Estimates, from a fitted model

For each compound: ML-estimated band gap energy [eV]; ML-estimated static relative permittivity; ML-estimated bulk modulus [GPa]; ML-estimated volume per atom [Å³]; ML-estimated formation enthalpy [eV per atom]
CaCeOP is 1.2 20.9 74 20.9 -2.6
SmCo3B4O12 is 2.7 10.7 179 9.49 -2.3
trigonal AlBMoO6 (P-31c) is 3.7 7.6 59 12.21 -2.5
FeGa2.72Al0.28 is 0.39 34.7 101 15.80 -0.21
tetragonal CuIn0.63Al0.37Se2 (I-42d) is 1.4 10.4 61 23.2 -0.62
CsNb3O8 is 3.6 38.7 81 15.63 -2.8
Ta2Ni3O8 (Cmce) is 3.3 13.8 182 10.69 -2.2
Mg0.6AgCd1.4InSe4 is 1.5 9.5 48.8 27.3 -0.69
InAg1.75P5.75S10.45O0.55 is 2.1 10.9 21.5 22.3 -0.32
In0.3Ga0.9As0.7P0.1 is 0.9 18.1 62 23.0 -0.31
Sr3B2N4 (Pm-3m) is 3.5 12.0 73 16.42 -1.2
Zn0.16Cd0.84Te is 1.6 10.2 42.2 32.6 -0.52
EuScTeSO is 1.0 18.0 70 21.1 -2.5
NiAgI3 is 1.4 8.7 21.2 29.9 -0.32
Li2Cd2.94Ca0.06Ti4O12 is 3.5 34.9 142 11.31 -2.6
Tb3GaSe1.2S4.8 is 2.5 13.8 73 22.8 -2.0
orthorhombic ZrWO4 (Cmmm) is 1.3 24.6 221 11.53 -2.8
Al2CrO7Sb is 3.4 11.3 224 9.74 -2.6
Ag2Sr0.98Hg0.02SiS4 is 2.1 11.7 53 21.7 -1.0
hexagonal Pb10(VO4)6(OH)2 (P6_3/m) is 2.9 27.4 40.8 15.20 -1.8
Zn4CdGa2Te8 is 1.7 11.0 40.0 29.4 -0.51
KV2AsO8 is 2.5 10.8 40.7 14.28 -2.1
GaPtSe2 is 1.1 13.6 59 21.4 -0.58
monoclinic NaAg3Se2 (C2/m) is 0.9 15.8 42.4 21.9 -0.42